Machine-learning estimates, not calculations

With ML-estimated r2SCAN+rVV10, we obtain for tantalum disilicide (0001) [P6_422] on tantalum nitride (10-10) [P-6m2] a work of separation W_sep of 2.62 J/m2.
With ML-estimated r2SCAN+rVV10, we obtain for iridium triantimonide (110) [Im-3] on calcium fluoride (110) [Fm-3m] a work of separation W_sep of 0.49 J/m2.
Calculations on zinc telluride (110) [F-43m] on gadolinium aluminate (100) [Pnma] with ML-estimated r2SCAN+rVV10 yield a work of separation W_sep of 0.4 J/m2.
With ML-estimated r2SCAN+rVV10, we obtain for F-43m NiMnSb(111) on Fm-3m Tl2PtCl6(111) (remark: this method failed a lab check: work of separation) a work of separation W_sep of 1.67 J/m2.